- Nb₃Te–Ga₂AsP(110) interface: ML-r²SCAN with HSE06 band edges (remark: this method failed a lab check) barrier height Φ_Bn 1.06 eV
- V₂Mg₃As₅ (Immm, no. 71): ML-r²SCAN+U predicted VBM–CBM gap 0.00 eV